Machine-learning estimates, not calculations

{"formula": "bulk 2H-MoS2", "case": "O_S substitution beside chlorine in place of one sulfur atom", "xc": "ML-predicted HSE06", "remark": "shallow levels aren't counted", "energy of the +1/0 transition above the valence band top [eV]": 0.88}
{"formula": "rock-salt MgO", "case": "nearest-neighbor pair of a N_O substitution and C replacing a Mg atom", "xc": "ML-predicted HSE06", "remark": "shallow levels aren't counted", "location of ε(+5/+1) above the valence band edge [eV]": 0.73}
{"formula": "sapphire (Al2O3)", "case": "Ga_Al-Re_Al complex", "xc": "estimated HSE06", "remark": "shallow levels aren't counted", "thermodynamic charge transition level (-1/-2) from the valence band [eV]": 7.11}
{"formula": "zinc-blende GaAs", "case": "F atom occupying an As site next to In at a Ga site", "xc": "ML-HSE06", "remark": "shallow levels aren't counted", "ε(0/-2) above the valence band maximum [eV]": 1.29}
{"formula": "HfZrO4", "sg": "Pc", "case": "S on O's site next to Sr on Hf's site, an ordered alloy", "xc": "ML-HSE06", "remark": "shallow levels aren't counted", "position of the +2/0 level above the VBM [eV]": 1.99}
{"formula": "monoclinic HfO2", "case": "one C atom in an interstitial position directly beside Ag occupying one Hf site", "xc": "estimated HSE06", "remark": "shallow levels aren't counted", "transition level above valence band (-1/-2) [eV]": 3.78}
{"formula": "germanium", "case": "complex of C at an interstitial site and C on the Ge sublattice at nearest-neighbour separation", "xc": "estimated HSE06", "remark": "shallow levels aren't counted", "E(0/-1) − E_VBM [eV]": 0.73}
{"formula": "SiGe, ordered as zinc blende (the real alloy is random)", "case": "interstitial N next to the As_Si substitutional defect", "xc": "estimated HSE06", "remark": "shallow levels aren't counted", "transition level for +1/0 relative to the VBM [eV]": 0.13}